A fitted model's guesses for materials that may not exist (not simulated directly):

Formula & Space group & Theory & Hole mass [m_e] \\
\hline
As2O6Pd & P-31m & ML-r²SCAN & 4.7 \\
As6Cr2Fe3O24Zr & C2 & ML-r2SCAN+U & 20.4 \\
FeFrMo2O8 & P-3 & ML-r²SCAN & 8.5 \\
Na2CeMnO4 & P2/m & ML-r2SCAN+U & 5.0 \\
CsKSSe2Sn & C2/m & ML-r2SCAN+rVV10 & 1.96 \\
Ag16B15InO32 & P1 & ML-r²SCAN & 8.0 \\
Ag6Cu2Mg3MoP4S20 & P-1 & ML-r2SCAN+rVV10 & 3.4 \\
GeI2Sc2 & R-3m & ML-r2SCAN+rVV10 & 0.69 \\
Ca3Cr2CuGa2O12 & P1 & ML-r2SCAN+U & 5.6 \\
Fr4K2H12PtRh & C2/c & ML-r²SCAN & 12.1 \\
Ca7Lu7V16NiO48 & P21 & ML-r2SCAN+U & 10.7 \\
CuGaO4Pb2 & P2_1/c & ML-r2SCAN+U & 3.13 \\